# Predictions of a model fitted to DFT for materials that may not exist

Compound; Method; Remark; Effective gate work function φm,eff [eV]
crystalline Ru on amorphous HfSiO4 with 2 O/nm² between them; ML-r²SCAN; "a learned potential made the glass; this method failed a lab check"; 5.04